Properties predicted by machine learning for possibly hypothetical materials (not calculations)

crystal	symmetry	method	remark	result
KTa0.5Nb0.5O3/Ba0.5Sr0.5ZrO3 on CaZrO3(001)	-	an ML model of a dielectric-dependent hybrid+SOC	this method failed a lab check	valence-band offset (first layer minus the second layer) 0.36 eV
Cs9Li3Mn4Cl20	C2/c	ML-r2SCAN+U+rVV10	-	effective mass (holes) 18.8 mₑ